Surrogate-model predictions

With ML-predicted r²SCAN+rVV10, we obtain for a film of Ti(10-10) [P6_3/mmc] on CuAl2(211) [I4/mcm] a separation work of 3.73 J/m^2. With ML-predicted r²SCAN+rVV10, we obtain for Ni(001) on a ThO2(111) (fluorite structure) substrate (remark: this method failed a lab check: a work of adhesion's change between two substrates) an ideal work of separation (W_sep) of 1.56 J/m^2. With ML-predicted r²SCAN+rVV10, we obtain for P63/mmc Zn(0001) on Cmcm YGe3(001) a separation work of 1.32 J/m^2. Calculations on a film of CaTi2O4(001) [Cmcm] on V(110) [Im-3m] with ML-predicted r²SCAN+rVV10 yield a separation work of 3.06 J/m^2. Calculations on a film of LaGaO3(100) [Pnma] on La2Hf2O7(110) [Fd-3m] with ML-predicted r²SCAN+rVV10 yield a separation work of 0.98 J/m^2. With ML-predicted r²SCAN+rVV10, we obtain for a film of AlB2(0001) [P6/mmm] on NiGe(001) [Pnma] a separation work of 2.45 J/m^2. With ML-predicted r²SCAN+rVV10, we obtain for I41md NbP(001) on I4/mmm OsAl2(110) (remark: this method failed a lab check: work of separation) a separation work of 4.33 J/m^2. With ML-predicted r²SCAN+rVV10, we obtain for a film of Ir(100) [Fm-3m] on HfRu(100) [Pm-3m] a separation work of 6.4 J/m^2. With ML-predicted r²SCAN+rVV10, we obtain for R-3c Al2O3(0001) on R-3m SmSI(0001) a separation work of 0.47 J/m^2. Calculations on a film of GaSb(110) [F-43m] on ZrSiO4(100) [I4_1/amd] with ML-predicted r²SCAN+rVV10 yield a separation work of 0.67 J/m^2. Calculations on a film of Li(100) [Im-3m] on KErS2(10-14) [R-3m] with ML-predicted r²SCAN+rVV10 (remark: this method failed a lab check: work of separation) yield a separation work of 0.92 J/m^2. With ML-predicted r²SCAN+rVV10, we obtain for a film of TiH2(112) [I4/mmm] on SnS2(0001) [P-3m1] (remark: this method failed a lab check: work of separation) a separation work of 1.34 J/m^2. With ML-predicted r²SCAN+rVV10, we obtain for P42/mnm CrO2(101) on C2/m TaAs2(20-1) a separation work of 1.62 J/m^2. Calculations on a film of Ba2PdF6(100) [Cmce] on CdS(100) [F-43m] with ML-predicted r²SCAN+rVV10 yield a separation work of 0.7 J/m^2. With ML-predicted r²SCAN+rVV10, we obtain for a film of SrPd5(0001) [P6/mmm] on AgScO2(01-12) [R-3m] (remark: this method failed a lab check: work of separation) a separation work of 1.34 J/m^2. With ML-predicted r²SCAN+rVV10, we obtain for Tl(0001) on a BeO(10−10) (wurtzite structure) substrate (remark: this method failed a lab check: a work of adhesion's change between two substrates) an ideal work of separation (W_sep) of 0.45 J/m^2.